Estimates for ideal, clean interfaces

{"compound": "hafnium(10-11) deposited on Sb2AsS2(20-1)", "method": "surrogate r2SCAN+rVV10", "remark": "this method failed a lab check: work of separation", "separation work [J/m^2]": 2.89}
{"compound": "zirconium nitride (100) deposited on silver(111)", "method": "surrogate r2SCAN+rVV10", "separation work [J/m^2]": 1.73}
{"compound": "LaMg3(111) deposited on Pt2B(0001)", "method": "surrogate r2SCAN+rVV10", "separation work [J/m^2]": 3.4}
{"compound": "palladium(110) deposited on Cu2CdSiS4(110)", "method": "surrogate r2SCAN+rVV10", "remark": "this method failed a lab check: work of separation", "separation work [J/m^2]": 1.62}
{"compound": "P6/mmm ThIr5(10-10) on Pm-3m TiRe(100)", "method": "surrogate r2SCAN+rVV10", "separation work [J/m^2]": 5.74}
{"compound": "Ti3AlN(110) deposited on platinum(111)", "method": "surrogate r2SCAN+rVV10", "separation work [J/m^2]": 5.94}
{"compound": "Fm-3m CeO2(111) on P6/mmm Li3N(10-10)", "method": "surrogate r2SCAN+rVV10", "separation work [J/m^2]": 0.94}
{"compound": "Pm-3m CsPbF3(100) on F-43m GaP(100)", "method": "surrogate r2SCAN+rVV10", "separation work [J/m^2]": 0.63}
{"compound": "cobalt aluminide (110) bonded to gallium nitride (10−10) (wurtzite structure)", "method": "surrogate r2SCAN+rVV10", "remark": "this method failed its lab check", "ideal work of separation (W_sep) [J/m^2]": 2.22}
{"compound": "V3Sb(110) deposited on LiPd(10-10)", "method": "surrogate r2SCAN+rVV10", "separation work [J/m^2]": 4.14}
{"compound": "zirconium(0001) bonded to V-terminated vanadium diboride (0001) (aluminium diboride structure)", "method": "surrogate r2SCAN+rVV10", "remark": "this method has passed no lab check, and failed one on pairs that react", "ideal work of separation (W_sep) [J/m^2]": 4.37}
{"compound": "Cu6Sn5(001) deposited on barium molybdate (101)", "method": "surrogate r2SCAN+rVV10", "remark": "this method failed a lab check: work of separation", "separation work [J/m^2]": 0.54}
{"compound": "tantalum nitride (10-10) [P-6m2] deposited on Nb3Te(110)", "method": "surrogate r2SCAN+rVV10", "separation work [J/m^2]": 3.56}
{"compound": "Fd-3m YRh2(111) on P63/mmc InSe(0001)", "method": "surrogate r2SCAN+rVV10", "remark": "this method failed a lab check: work of separation", "separation work [J/m^2]": 1.59}
{"compound": "Ti3B4(001) deposited on lead telluride (110)", "method": "surrogate r2SCAN+rVV10", "remark": "this method failed a lab check: work of separation", "separation work [J/m^2]": 1.5}
{"compound": "niobium arsenide (101) deposited on tantalum nitride (10-10) [P-6m2]", "method": "surrogate r2SCAN+rVV10", "separation work [J/m^2]": 1.83}
{"compound": "LuIr2(100) deposited on niobium phosphide (001)", "method": "surrogate r2SCAN+rVV10", "separation work [J/m^2]": 4.32}
{"compound": "ruthenium aluminide (100) deposited on chromium triiodide (0001)", "method": "surrogate r2SCAN+rVV10", "remark": "this method failed a lab check: work of separation", "separation work [J/m^2]": 1.72}
{"compound": "Nb3Pt(110) deposited on Sb2TeSe2(0001)", "method": "surrogate r2SCAN+rVV10", "remark": "this method failed a lab check: work of separation", "separation work [J/m^2]": 2.67}
{"compound": "aluminum(001) bonded to TiAl-terminated Ti3AlN(111) (antiperovskite structure)", "method": "surrogate r2SCAN+rVV10", "remark": "this method has passed no lab check, and failed one on pairs that react", "ideal work of separation (W_sep) [J/m^2]": 3.24}
{"compound": "platinum(100) deposited on tantalum(111)", "method": "surrogate r2SCAN+rVV10", "separation work [J/m^2]": 6.84}
{"compound": "tantalum hemicarbide (10-10) deposited on SrSi6N8(100)", "method": "surrogate r2SCAN+rVV10", "remark": "this method failed a lab check: work of separation", "separation work [J/m^2]": 4.01}
{"compound": "Pd3Sn(110) deposited on SrNb4O6(001)", "method": "surrogate r2SCAN+rVV10", "separation work [J/m^2]": 1.63}
{"compound": "Sc5Ge3(10-10) deposited on AgLaOS(102)", "method": "surrogate r2SCAN+rVV10", "remark": "this method failed a lab check: work of separation", "separation work [J/m^2]": 2.5}
{"compound": "molybdenum diphosphide (111) deposited on LaCd(100)", "method": "surrogate r2SCAN+rVV10", "separation work [J/m^2]": 2.7}
{"compound": "P4/nmm SrHCl(001) on Pmna PdP2O6(010)", "method": "surrogate r2SCAN+rVV10", "separation work [J/m^2]": 0.45}
{"compound": "SrAg5(0001) deposited on Hf3Si2(110)", "method": "surrogate r2SCAN+rVV10", "separation work [J/m^2]": 2.84}
{"compound": "tin(110) deposited on barium zincate (10-10)", "method": "surrogate r2SCAN+rVV10", "remark": "this method failed a lab check: work of separation", "separation work [J/m^2]": 1.07}
{"compound": "BaAg2(011) deposited on arsenic telluride (001)", "method": "surrogate r2SCAN+rVV10", "remark": "this method failed a lab check: work of separation", "separation work [J/m^2]": 1.13}
{"compound": "I4/mcm Mo2B(101) on P-6m2 WC(11-20)", "method": "surrogate r2SCAN+rVV10", "separation work [J/m^2]": 5.09}
{"compound": "Pm-3m VRh3(110) on I4/mcm Mo2B(101)", "method": "surrogate r2SCAN+rVV10", "separation work [J/m^2]": 6.19}
{"compound": "Pmmn CuTe(001) on Pca21 HfO2(100)", "method": "surrogate r2SCAN+rVV10", "remark": "this method failed a lab check: work of separation", "separation work [J/m^2]": 0.31}